Estimates from a network trained on simulations for materials that may not exist (not calculations).

ML-r2SCAN+rVV10 with HSE06 band edges gives Ba3P4 (110) with a Bi2O2Se (101) overlayer a VBO (Bi2O2Se relative to Ba3P4) of -0.97 eV. ML-r2SCAN with HSE06 band edges predicts that Li on Ba's site in Ba2Zr7O16 in R-3 (in the growth that favours it most) (remark: further charges may be stable) has a defect formation energy with E_F halfway between the VBM and CBM of 0.18 eV. ML-r2SCAN+rVV10 predicts that Pr6Tl4VRuCl4 in Pmm2 has a bulk modulus B_0 of 53 GPa. ML-r2SCAN+rVV10 gives the AsOBr (100) surface in P21/c an ionisation energy of 6.79 eV.